According to ML-r2SCAN+U+rVV10, C4H14P2O10Te2V2 (No. 2) has a dE_g/dP of -78 meV/GPa.
According to ML-r2SCAN, UGaCu2PdPt9 (No. 12) has an absorption cross section per particle volume (C_abs/V) for a small sphere immersed in water, 400 to 700 nm of 13.2 μm²/μm³.
At the ML-r2SCAN level, BaNi4Sn2 (I4/mcm) shows a B/G ratio of 3.05.
At the ML-r2SCAN with spin–orbit coupling level, Ga2Si2O7 (No. 12) shows a magnitude of the valence-band spin splitting of 0.00 meV.
At the ML-r2SCAN level, Nb2Pt2GaBi (No. 122) shows a binding energy of the hole polaron of 5.3 meV.
According to ML-r2SCAN, titanium trialuminide (No. 123) has a Young's modulus of elasticity of 213 GPa.
According to ML-r2SCAN, Gd4ScTe6PS4 (No. 58) has an energy difference between the first and second conduction bands of 0.06 eV.
At the ML-HSE06 with spin–orbit coupling level, the junction between ZnMgTe (6.25% Zn) and Hg0.3125Zn0.4375Mg0.25Te, pseudomorphic on Zn0.3125Mg0.6875Te(001) shows an estimated bandgap of Hg0.3125Zn0.4375Mg0.25Te of 1.27 eV.
At the ML-r2SCAN level, Sr2EuV2O8 (No. 166) shows an estimated rate of change of the minimum vertical gap with the natural logarithm of volume of 0.85 eV.
According to ML-r2SCAN, BaLaIr4 (No. 216) has an Im ε_inter at ħω = 1.5 eV of 53.6.
According to ML-r2SCAN, N2ZrZn6 (I4mm) has an absorption cross section per particle volume (C_abs/V) for a small sphere immersed in water, 400 to 700 nm of 12.9 μm²/μm³.
According to ML-r2SCAN, Ca4Zn3Sn (No. 166) has a cell volume per atom of 25.5 Å3/atom.